Compound & Space group & Theory & Remark & Result \\
\hline
CrBr$_{2}$Cl & No. 12 & ML-r²SCAN+U+rVV10 & without LO-TO splitting & top optical phonon 335 cm-1 \\
Os$_{5}$Bi$_{6}$Nb$_{10}$Ti$_{3}$Ca$_{3}$ & No. 139 & ML-DFT (r2SCAN) & - & energy of formation -0.38 eV/atom \\
LiYI4 & P2/m & ML-DFT (r2SCAN) & - & estimated band gap 2.53 eV \\
Y$_{6}$BaH$_{8}$ & No. 225 & ML-r²SCAN+rVV10 & - & estimated band gap 0.00 eV \\